crystalline Ti3AlC4 on amorphous HfO2 with 2 O/nm² between them | ML-r2SCAN meta-GGA (remark: a learned potential made the glass) | work of adhesion Wad for rigid separation 3.90 J m-2
crystalline Ta3TiN4 on amorphous HfSiO4 with 2 O/nm² between them | ML-r2SCAN meta-GGA (remark: a learned potential made the glass) | work of adhesion Wad for rigid separation 1.87 J m-2
crystalline NbSi in contact with amorphous HfO2, with 2 O/nm² at the interface | ML-r2SCAN meta-GGA (remark: a learned potential made the glass) | work of adhesion Wad for rigid separation 2.71 J m-2
crystalline Zr3IrN4 on amorphous ZrO2 with 7 O/nm² between them | ML-r2SCAN meta-GGA (remark: a learned potential made the glass) | work of adhesion Wad for rigid separation 4.74 J m-2
ZrTc on amorphous ZrO2 | ML-r2SCAN meta-GGA (remark: a learned potential made the glass) | work of adhesion Wad for rigid separation 3.80 J m-2
Lu in contact with amorphous HfO2 | ML-r2SCAN meta-GGA (remark: a learned potential made the glass) | work of adhesion Wad for rigid separation 4.46 J m-2
NiSc in contact with amorphous HfSiO4, with 7 O/nm² at the interface | ML-r2SCAN meta-GGA (remark: a learned potential made the glass) | work of adhesion Wad for rigid separation 2.36 J m-2
crystalline W3SiC4 in contact with amorphous Al2O3 | ML-r2SCAN meta-GGA (remark: a learned potential made the glass) | work of adhesion Wad for rigid separation 1.17 J m-2